A fitted model's guesses for known or invented materials (not simulated directly):

* rhombohedral C1 N2 Pt3 Sn6 [R-3c]: ML-DFT (r2SCAN) Debye temperature 275 K
* tetragonal N1 Ni18 P2 Pb1 Sn2 [P4_1]: ML-DFT (r2SCAN) Debye temperature 410 K
* cubic As7 In8 Pb1 [F-43m]: ML-DFT (r2SCAN) Debye temperature 191 K
* Ta5Ti11BeCr [Pm]: ML-DFT (r2SCAN) Debye temperature 318 K